# Learned estimates of DFT results for materials that may not exist

crystal  method  n-type barrier height [eV]
Ir(111) on a Si<sub>2</sub>N<sub>2</sub>O(110) substrate  ML-r2SCAN+rVV10 with HSE06 band edges  4.6
Os(0001) on a Na<sub>2</sub>O(111) substrate  ML-r2SCAN+rVV10 with HSE06 band edges  2.6
Ag(001) on a CuAlO<sub>2</sub>(01−12) substrate  ML-r2SCAN+rVV10 with HSE06 band edges  1.4
In(101) on a corundum-structured Ga<sub>2</sub>O<sub>3</sub>(11−20) substrate  ML-r2SCAN+rVV10 with HSE06 band edges  0.3
Tl(0001) on a BeAl<sub>2</sub>O<sub>4</sub>(100) substrate  ML-r2SCAN+rVV10 with HSE06 band edges  4.8
Li(110) on a Ta<sub>2</sub>O<sub>5</sub>(100) substrate  ML-r2SCAN+rVV10 with HSE06 band edges  0.4
Co(0001) on a LaAlO<sub>3</sub>(11−20) substrate  ML-r2SCAN+rVV10 with HSE06 band edges  1.6
CoAl(110) on a La<sub>2</sub>SiO<sub>5</sub>(−101) substrate  ML-r2SCAN+rVV10 with HSE06 band edges  2.7
Al<sub>3</sub>Sc(111) on a Zr-terminated SrZrO<sub>3</sub>(101) substrate  ML-r2SCAN+rVV10 with HSE06 band edges  1.4
TiAl(101) on a β-gallia-structured Ga<sub>2</sub>O<sub>3</sub>(100) substrate  ML-r2SCAN+rVV10 with HSE06 band edges  0.1
Pd(001) on a CaTiO<sub>3</sub>(100) substrate  ML-r2SCAN+rVV10 with HSE06 band edges  0.6
Zn(0001) on a SrMoO<sub>4</sub>(001) substrate  ML-r2SCAN+rVV10 with HSE06 band edges  0.9